Learned estimates of DFT results for real and hypothetical materials (not first-principles results):

Compound & Space group & Case & Method & Remark & Defect's formation energy in mid-gap, under the growth that favours it [eV] \\
\hline
orthorhombic K2Mg2ThSeS4 & Cmcm & selenium vacancy & an ML model of the study of a defect (r2SCAN, against HSE06's band edges) & further charges may be stable & 0.52 \\